| compound | method | areal energy density of the interface [J m⁻²] |
|---|---|---|
| AlSb(110)–Tm interface | ML-r2SCAN | -1.55 |
| Ge(001)–TiTe interface | ML-r2SCAN | 0.42 |
| Ga2AsSb(001)–ScIr2 interface | ML-r2SCAN | 0.42 |
| Fe3Pt on ZnSe(001) | ML-r2SCAN | 2.01 |
| AlN(10-10)–PdCu3 interface | ML-r2SCAN | 2.22 |
| H-terminated diamond(001)–MgY interface | ML-r2SCAN | 1.10 |
| AlAs(001)–Ca interface | ML-r2SCAN | -2.25 |
| F-terminated diamond(110)–LaRh3 interface | ML-r2SCAN | -4.14 |
| Si(001)–CuAl interface, with segregated Ir | ML-r2SCAN | 0.68 |
| Ga2AsSb(110)–Nb3Sn interface | ML-r2SCAN | 0.59 |
| Ti on InAlAs2(110) | ML-r2SCAN | -0.73 |
| Si(001)–AuCu interface, with segregated Ga | ML-r2SCAN | 0.59 |
| 4H-SiC(000-1)–PdCoO2 interface | ML-r2SCAN | -3.63 |
| Cd2SeTe(110)–Ir interface | ML-r2SCAN | 1.54 |
| GaSb(110)–VN interface | ML-r2SCAN | 0.95 |
| Pd3B on AlGaN2(10-10) | ML-r2SCAN | 1.59 |
| InP(001)–NiBi2 interface | ML-r2SCAN | 0.49 |
| Au3Cu on Si(110), with segregated Be | ML-r2SCAN | 0.57 |
| BeTe(110)–Ni2In3 interface | ML-r2SCAN | 0.84 |
| AlGaN2(0001)–Ni3Al interface | ML-r2SCAN | 1.79 |
| NbRh on CdSe(10-10) | ML-r2SCAN | 0.62 |
| GaSb(001)–VP4 interface | ML-r2SCAN | 0.96 |
| BeTe(001)–Ta5Si3 interface | ML-r2SCAN | 1.66 |
| Sc2Pt on AlN(10-10) | ML-r2SCAN | 1.04 |
| ZnTe(110)–Au3Zn interface | ML-r2SCAN | 0.66 |
| AlN(000-1)–HfCo interface | ML-r2SCAN | 2.31 |
| ZnTe(001)–ZrN interface | ML-r2SCAN | 1.05 |
| AlGaN2(0001)–Ni2Si interface | ML-r2SCAN | 1.99 |
| AlN(10-10)–VPd3 interface | ML-r2SCAN | 2.06 |
| WIr3 on BeTe(110) | ML-r2SCAN | 1.74 |
| Ga2AsP(110)–Pt2Ge interface | ML-r2SCAN | 0.36 |
| Bi on BP(001) | ML-r2SCAN | 1.04 |